Throughout this document, values are a machine-learned model's estimates of what the named functional would produce, not calculations or measurements. Some random noise has been added.

For the relaxed interfacial work of separation for the Sn(100)/Mo₂N(100) junction incorporating chlorine at an areal density of 3.0 nm^-2 (remark: not checked against measurements), the estimated DFT (r2SCAN) value is 0.88 J m⁻².
Note on the complex formed by a native oxygen interstitial and a native oxygen interstitial in zirconium(IV) silicate (ZrSiO₄) (No. 141): binding energy (positive if they attract) (between neutral defects) with estimated hybrid DFT (HSE06) is about 0.19 eV.
With exchange and correlation described by estimated hybrid DFT (HSE06), the trapping energy (energy released when the neutral cluster binds one more neutral interstitial) for the defect in silicon made by adding one fluorine atom in an interstitial position to a vacancy with two Mg on neighbouring lattice sites is 2.6 eV.
Our estimated hybrid DFT (HSE06) estimate of the binding energy (positive if they attract) (between neutral defects) for a copper dopant on a boron site paired with a fluorine dopant on an arsenic site in cubic BAs (No. 216) is about 2.6 eV.
The predicted interstitial-to-cluster binding energy for a single sodium interstitial bound to a vacancy decorated with one Sn on adjacent substitutional sites in Si (elemental silicon) (remark: all defects neutral), using estimated hybrid DFT (HSE06), is 1.42 eV.
For interstitial niobium at the buried interface of a-B₀.₉Hf₀.₁O₁.₅₅-covered Si(001) (remark: an idealized interface; a learned potential made the glass), the estimated DFT (r2SCAN) dopant segregation energy (positive if the dopant prefers the semiconductor interior to every interface site) is 0.04 eV.
Density functional theory with estimated hybrid DFT (HSE06) puts the sequential binding energy (energy with which the preformed neutral cluster holds one further neutral interstitial) for an interstitial iron atom held at a single S2V defect in diamond-cubic Ge (Fd-3m) at 3.2 eV.
The estimated hybrid DFT (HSE06) value of the E_bind for neutral pair from neutral constituents (energy released on pairing) for Ge on B's site next to interstitial Pd in h-BN (P63/mmc) is 1.7 eV.
When a nearest-neighbor C_O–Re_Zr pair in monoclinic ZrO2 (No. 14) is treated with estimated hybrid DFT (HSE06), the pairing energy (neutral pair from neutral constituents, positive means attraction) is about 2.3 eV.
Property: association energy for neutral defects (> 0 is attractive); system: the O_Si-Mn_Ge complex in zincblende SiGe (atomically ordered alloy); estimated hybrid DFT (HSE06) value: 2.0 eV.
The estimated hybrid DFT (HSE06) value of the association energy (neutral defects, energy released on pairing) for Bi on Si's site next to In on Si's site in diamond cubic Si (Fd-3m) is 1.6 eV.
For the complex formed by platinum in an interstitial position and vanadium incorporated on the indium sublattice in indium monophosphide (InP), estimated hybrid DFT (HSE06) gives the binding energy (positive if they attract) (between neutral defects) as 1.32 eV.
We consider the Sc interstitial next to the Mo interstitial in m-hafnia, for which the estimated hybrid DFT (HSE06) binding energy (positive if they attract) (between neutral defects) is about 0.3 eV.
Property: total complex binding energy (summed formation energies of the neutral constituents minus that of the neutral cluster); system: the dopant-decorated vacancy S2C2V in diamond-cubic germanium (Fd-3m); estimated hybrid DFT (HSE06) value: 5.1 eV.
For a vacancy with one N and one B on neighbouring lattice sites in diamond cubic Si (remark: all defects neutral), the total binding energy at the estimated hybrid DFT (HSE06) level of theory is 3.08 eV.
Estimated r²SCAN+rVV10 relaxed work of separation for the Mg(0001)/baddeleyite-structured HfO₂(1̄11) interface with 4.6 atoms of nitrogen per square nanometre (remark: this method failed a lab check: a work of adhesion's change between two substrates): 2.0 J m⁻².
Estimated relaxed separation energy per unit area for Mo₂C(111) covered first with 8.2 atoms of hydrogen per square nanometre and then with Nb(110) (remark: not checked against measurements) (estimated DFT (r2SCAN)): 3.0 J m⁻².
Density functional theory with estimated DFT (r2SCAN) puts the work of separation after relaxation for an overlayer of Sb(0001) on Si-ended W₅Si₃(110) with manganese at 8.2 atoms per nm² at the buried interface (remark: not checked against measurements) at 1.90 J m⁻².
